Machine-learning estimates, not calculations

{"formula": "PbFCl-type CaHBr(001) on a chalcopyrite MgGeAs2(001) substrate", "xc": "ML-predicted r2SCAN+rVV10", "work of separation [J/m²]": 0.2}
{"formula": "hexagonal Zr(0001) on a tetragonal ZrH2(101) substrate", "xc": "ML-predicted r2SCAN+rVV10", "work of separation [J/m²]": 2.73}
{"formula": "hexagonal NiSb(10-10) on a rhombohedral Sr3P2O8(01-15) substrate", "xc": "ML-predicted r2SCAN+rVV10", "remark": "this method failed a lab check: work of separation", "work of separation [J/m²]": 0.37}
{"formula": "cubic ScAl3(110) on an orthorhombic SrHfO3(001) substrate", "xc": "ML-predicted r2SCAN+rVV10", "remark": "this method failed a lab check: work of separation", "work of separation [J/m²]": 2.13}
{"formula": "P-31c Ti3O(10-10) on P63mc BeO(0001)A", "xc": "ML-predicted r2SCAN+rVV10", "remark": "this method failed a lab check: work of separation", "work of separation [J/m²]": 1.9}
{"formula": "hexagonal Co(10-11) on a zircon-type HfSiO4(100) substrate", "xc": "ML-predicted r2SCAN+rVV10", "remark": "this method failed a lab check: work of separation", "work of separation [J/m²]": 0.95}
{"formula": "hexagonal Zr5Si3(10-10) on a SnSe(100) (Pnma) substrate", "xc": "ML-predicted r2SCAN+rVV10", "remark": "this method failed a lab check: work of separation", "work of separation [J/m²]": 2.37}
{"formula": "orthorhombic CaH2(001) on a c-BN(110) substrate", "xc": "ML-predicted r2SCAN+rVV10", "work of separation [J/m²]": 1.26}
{"formula": "orthorhombic V3B4(112) on a bcc W(110) substrate", "xc": "ML-predicted r2SCAN+rVV10", "work of separation [J/m²]": 5.76}
{"formula": "Pm-3m MgPd(110) on Fm-3m LaH2(111)", "xc": "ML-predicted r2SCAN+rVV10", "work of separation [J/m²]": 1.57}
{"formula": "cubic Ir(111) on an orthorhombic YGe3(010) substrate", "xc": "ML-predicted r2SCAN+rVV10", "work of separation [J/m²]": 4.16}
{"formula": "cubic TmAu(100) on an α-Cr2O3(0001) substrate", "xc": "ML-predicted r2SCAN+rVV10", "remark": "this method failed a lab check: work of separation", "work of separation [J/m²]": 3.16}
{"formula": "cubic ZrRu(100) on an orthorhombic Pd3S(001) substrate", "xc": "ML-predicted r2SCAN+rVV10", "work of separation [J/m²]": 4.64}
{"formula": "bcc Ta(110) on a cubic Ba3SnO(110) substrate", "xc": "ML-predicted r2SCAN+rVV10", "work of separation [J/m²]": 1.35}
{"formula": "half-Heusler VFeSb(110) on a β-YSF(10-10) substrate", "xc": "ML-predicted r2SCAN+rVV10", "work of separation [J/m²]": 1.45}
{"formula": "α-MoB(001) on a tetragonal BaSe3(001) substrate", "xc": "ML-predicted r2SCAN+rVV10", "remark": "this method failed a lab check: work of separation", "work of separation [J/m²]": 1.81}